Machine-learning estimates, not calculations

Task: estimate the estimated HSE06 result for tin in place of one indium atom beside nitrogen replacing a phosphorus atom in ZB InP (remark: shallow levels aren't counted).
Answer: ε(+1/0) referenced to the valence band edge 1.26 eV

Q: What does ML-predicted HSE06 give for one Mn atom in place of a host Hf atom directly beside the B-on-Hf substitution in monoclinic HfO2 (remark: shallow levels aren't counted)?
A: The E(0/-1) − E_VBM is 1.55 eV.

Q: What does ML-HSE06 give for the nearest-neighbour pair of Lu occupying one Zr site and substitutional B on the Zr site in HfZrO4 (Pc) (an ordered alloy) (remark: shallow levels aren't counted)?
A: The transition level above valence band (0/-2) is 1.4 eV.

Task: estimate the ML-predicted HSE06 result for an extra Fe atom between lattice sites and one Fe atom in an interstitial position on neighbouring sites in beta-Ga2O3 (C2/m) (remark: shallow levels aren't counted).
Answer: E(+3/+2) − E_VBM 1.64 eV

Q: What does ML-predicted HSE06 give for Ca on In's site next to interstitial N in InGaZnO4 (P2/m) (an ordered alloy) (remark: shallow levels aren't counted)?
A: The 0/-1 ionization level above the VBM is 2.21 eV.

Q: What does ML-HSE06 give for Hf substituting for Si paired with an extra, interstitial C atom in α-quartz SiO2 (remark: shallow levels aren't counted)?
A: The transition level above valence band (-1/-2) is 5.64 eV.